Estimated by a model fitted to DFT

According to estimated r2SCAN+rVV10, Fm3̄m La(111) grown on Pm3̄n Mo₃Si(100) has a W_sep of 3.18 J/m². According to estimated r2SCAN+rVV10, Fm-3m HoS(100) on R-3m CaCN2(01-12) (remark: this method failed a lab check: work of separation) has a W_sep of 0.77 J/m². According to estimated r2SCAN+rVV10, P2₁/c Pt₅Se₄(001) grown on Fd3̄m SrPd₂(111) has a W_sep of 1.8 J/m². According to estimated r2SCAN+rVV10, C2/c GdNbO4(22-1) on Fm-3m CdF2(111) has a W_sep of 1.66 J/m². According to estimated r2SCAN+rVV10, Fm3̄m LiBr(100) grown on I4₁/amd In₂S₃(001) has a W_sep of 0.51 J/m². According to estimated r2SCAN+rVV10, F4̄3m AlAs(100) grown on P4/nmm PrOI(001) has a W_sep of 0.43 J/m². According to estimated r2SCAN+rVV10, I4/mmm In(101) on Cmcm YSi(001) has a W_sep of 1.45 J/m². At the estimated r2SCAN+rVV10 level, I4/mmm MoSi₂(001) grown on C2/m HgCdO₂(111̄) (remark: this method failed a lab check: work of separation) shows a W_sep of 2.28 J/m². According to estimated r2SCAN+rVV10, Pnma GeSe(001) grown on Cmc2₁ Cs₂S₃(010) has a W_sep of 0.31 J/m². At the estimated r2SCAN+rVV10 level, P6₃/mmc Ti(101̄0) grown on P3̄m1 HfS₂(0001) (remark: this method failed a lab check: work of separation) shows a W_sep of 2.36 J/m². At the estimated r2SCAN+rVV10 level, Fm3̄m Co₂MnAl(110) grown on Pm3̄m ZrIr₃(100) shows a W_sep of 5.2 J/m². According to estimated r2SCAN+rVV10, R3̄m Bi₂Se₃(0001) grown on Fddd InOF(101) has a W_sep of 0.26 J/m². At the estimated r2SCAN+rVV10 level, Fm-3m Pb(110) on Fm-3m Ag(110) shows a W_sep of 1.52 J/m². According to estimated r2SCAN+rVV10, Cmcm BaPd(010) on Pm-3n Nb3Pt(100) has a W_sep of 1.99 J/m². According to estimated r2SCAN+rVV10, Pm3̄m Cu₃Au(110) grown on Fd3̄m LaRh₂(110) has a W_sep of 3.55 J/m². According to estimated r2SCAN+rVV10, F4̄3m ZnSe(110) grown on Pnma CsPbBr₃(010) has a W_sep of 0.4 J/m². At the estimated r2SCAN+rVV10 level, P2₁/m Ir₄Si₅(100) grown on F4̄3m AlSb(110) (remark: this method failed a lab check: work of separation) shows a W_sep of 1.39 J/m². According to estimated r2SCAN+rVV10, Pm-3m LuMg(111) on I-42d AgGaTe2(110) (remark: this method failed a lab check: work of separation) has a W_sep of 2.42 J/m². According to estimated r2SCAN+rVV10, I4/mmm Pt₂Si(112) grown on I4̄2d AgAlSe₂(101) (remark: this method failed a lab check: work of separation) has a W_sep of 1.25 J/m². At the estimated r2SCAN+rVV10 level, P6₃/mmc Mg(0001) grown on Pm3̄m PbTiO₃(100) (remark: this method failed a lab check: work of separation) shows a W_sep of 1.29 J/m². At the estimated r2SCAN+rVV10 level, Pnnm PtGe₂(110) grown on F4̄3m ScPdSb(100) (remark: this method failed a lab check: work of separation) shows a W_sep of 1.59 J/m². According to estimated r2SCAN+rVV10, Pnma LaCrO₃(100) grown on R3̄c PrAlO₃(101̄4) has a W_sep of 3.06 J/m². At the estimated r2SCAN+rVV10 level, I4/mcm CoSn₂(100) grown on I4/mmm TiH₂(112) shows a W_sep of 1.55 J/m². According to estimated r2SCAN+rVV10, Fm3̄m Co₂MnSi(111) grown on Cmcm DyCl₃(001) (remark: this method failed a lab check: work of separation) has a W_sep of 0.88 J/m². At the estimated r2SCAN+rVV10 level, Im3̄m Fe(110) grown on F4̄3m CdS(110) (remark: this method failed a lab check: work of separation) shows a W_sep of 1.83 J/m². At the estimated r2SCAN+rVV10 level, Pm-3m FeRh(110) on P3221 SiO2(10-10) (remark: this method failed a lab check: work of separation) shows a W_sep of 2.62 J/m². At the estimated r2SCAN+rVV10 level, P3̄m1 Er₂O₂Se(0001) grown on Pm3̄m SrTiO₃(100) shows a W_sep of 1.41 J/m². At the estimated r2SCAN+rVV10 level, F-43m GaSb(111)B on F-43m ZnTe(111)A shows a W_sep of 1.64 J/m². According to estimated r2SCAN+rVV10, P63/mmc BaAgP(0001) on Cmcm La3TaO7(110) has a W_sep of 1.81 J/m². According to estimated r2SCAN+rVV10, P4/mmm TaRu(110) grown on I4/mmm Gd₂BiO₂(103) has a W_sep of 2.58 J/m². According to estimated r2SCAN+rVV10, P63/mmc C(0001) on P6/mmm YCu5(11-21) has a W_sep of 0.76 J/m². According to estimated r2SCAN+rVV10, P6₃/mmc Mg(0001) grown on Fd3̄m YIr₂(110) has a W_sep of 3.07 J/m².